Approximate values: calculated results with some random noise added.

The approximate DFT-r2SCAN data give the activation energy of diffusion for Cu-vacancy-assisted migration of Cu-site Zr in fcc copper as about 2.36 eV.
For W-vacancy-assisted migration of W-site Ru in bcc tungsten, approximate DFT-r2SCAN gives the activation energy of diffusion as 4.92 eV.
For the activation energy of diffusion for Ir-vacancy-assisted migration of Ir-site Mg in fcc iridium, the approximate DFT-r2SCAN value is about 4.23 eV.
Estimated activation energy of diffusion for Cu-vacancy-assisted migration of Cu-site Ru in fcc copper (approximate DFT-r2SCAN): about 2.45 eV.
Method: approximate DFT-r2SCAN; property: activation energy of diffusion; structure: Nb-vacancy-assisted migration of Nb-site Sn in bcc niobium; value: 3.02 eV.
The approximate DFT-r2SCAN activation energy of diffusion for Rh-vacancy-assisted migration of Rh-site Mn in fcc rhodium is 3.7 eV.
With the approximate DFT-r2SCAN functional, the activation energy of diffusion for Ti-vacancy-assisted migration of Ti-site Pt in hcp titanium works out to 3.32 eV.
